Surrogate-model predictions

I4/mcm Nb5Ge3(101) on I4/mcm Nb5Si3(101) / ML-predicted r2SCAN+rVV10 / work of interfacial separation: 5.36 J/m^2
FeSi(100) on top of PrOCl(001) / ML-predicted r2SCAN+rVV10 / work of interfacial separation: 0.58 J/m^2